Values estimated by a neural network for materials that may not exist (not calculations):

According to an ML model of a dielectric-dependent hybrid + SOC, the Ca0.5Pb0.5Zr0.5Hf0.5O3/AgTa0.5Nb0.5O3 heterojunction on a (001) Ca0.5Pb0.5Zr0.5Ge0.5O3 substrate (remark: this method failed a lab check) has an electron barrier from the first layer into the second of -2.15 eV. At the ML-hybrid DFT (HSE06) level, Sr2NbO4Cl (Pbcm, #57) shows a predicted band gap of 5.70 eV. At the ML-DFT (r2SCAN) level, Se in Cu at 900 K shows a free energy of segregation to grain boundaries of -0.78 eV. At the ML-DFT (r2SCAN) level, the (100) facet of Ba6In2O (C2/m, #12) shows a surface energy of 0.36 J/m². According to ML-HSE06 + SOC, the GaAs0.6875Sb0.3125/In0.4375Al0.5625As heterojunction on a (001) GaSb substrate (remark: this method failed a lab check) has a hole barrier from the first layer into the second of 0.57 eV. At the ML-DFT (r2SCAN) level, Cs2KCu3Te3 (P63/mmc, #194) (absolute temperature 300 K) shows an isotopically pure lattice thermal conductivity of 1.18 W/(m K). At the ML-r2SCAN+U level, a neutral Ba vacancy defect (Vac_Ba) in BaTa4O9 (P2/c, #13) (barium chemical potential at its upper limit) shows a defect formation energy of 4.08 eV. At the ML-r2SCAN+rVV10 level, P63/mcm Hf5Al3N(10-10) on Im-3m Fe(111) (remark: this method failed a lab check) shows a work of separation of 3.89 J/m². At the ML-r2SCAN+U level, Fe11Ti(PO4)8 (P1, #1) (remark: without LO-TO splitting) shows a top optical phonon of 1158 cm⁻¹. According to ML-r2SCAN+rVV10, α-PbBiVO5 has an energy of formation of -1.96 eV per atom. At the ML-HSE06 + SOC level, the GaAs0.6875Sb0.3125/AlAs heterojunction on a (001) InP substrate (remark: this method failed a lab check) shows an electron barrier from the first layer into the second of 0.26 eV. At the ML-r2SCAN+rVV10 level, the CaCO3(10−14) (calcite type)–Sn(100) interface (remark: this method failed a lab check) shows a work of separation of 0.37 J/m².